{"formula": "Li2AuSn", "sg": "Fm-3m", "xc": "ML-r²SCAN", "C44 [GPa]": 49.4}
{"formula": "Rb2Ca2ZrTlCl11", "sg": "P-1, #2", "xc": "ML-r2SCAN+rVV10 shifted to the HSE06 gap", "reciprocal dispersive power": 28.7}
{"formula": "Ba2CrPaO6", "sg": "P63/mmc", "xc": "ML-r²SCAN", "Weiss temperature θW [K]": -72}
{"formula": "Pr6AgPt5", "sg": "Cmmm, #65", "xc": "ML-r²SCAN", "400–700 nm absorption cross section per volume of a sphere in water in the small-particle limit [μm²/μm³]": 19.0}
{"formula": "CaTiO3", "sg": "P4mm", "xc": "ML-r²SCAN", "binding energy of the hole polaron [meV]": 257}
{"formula": "Sr2CoMoO6", "sg": "P2_1/c, #14", "xc": "ML-r2SCAN+U and HSE06", "wavenumber of the most intense infrared band [cm⁻¹]": 538}
{"formula": "LaCd(100) on Ga3PO7(11-20)", "xc": "ML-r2SCAN+rVV10", "minimum interfacial distance [Å]": 2.33}
{"formula": "U3Co9Ir2Ru2", "sg": "Cm, #8", "xc": "ML-r²SCAN", "minimum plasma frequency [eV]": 1.89}
{"formula": "BMoSe4", "sg": "P2_1/c, #14", "xc": "ML-r²SCAN", "estimated slope of the minimum direct gap vs. ln(V/V0) [eV]": 1.49}
{"formula": "Ta3TiAl4Ni5Au12", "sg": "P4/mmm, #123", "xc": "ML-r²SCAN", "dip reflectance [%]": 50.1}
{"formula": "Sr3Pd2Pt7", "sg": "R-3m, #166", "xc": "ML-r²SCAN", "interband contribution to ε2 at 1.25 eV": 38.2}
{"formula": "Ag2ReCl5F", "sg": "I4mm, #107", "xc": "ML-r2SCAN+rVV10", "effective mass of holes in the a–b plane [mₑ]": 2.08}
{"formula": "Ca2Pt4CdTl", "sg": "Pbam", "xc": "ML-r²SCAN", "cohesive energy Ec [eV atom⁻¹]": 4.44}
{"formula": "CsTl2GaBr4", "sg": "I-4, #82", "xc": "ML-r2SCAN+rVV10 shifted to the HSE06 gap", "optical birefringence (λ → ∞)": 0.035}
{"formula": "Mg2HfS4", "sg": "P4122", "xc": "ML-r2SCAN shifted to the HSE06 gap", "birefringence value (Δn) at λ = 589 nm": 0.0120}
{"formula": "Cu2ZnMnS4", "sg": "Pmn21", "xc": "ML-HSE06", "electronic polarizability [Å³ per formula unit]": 24.0}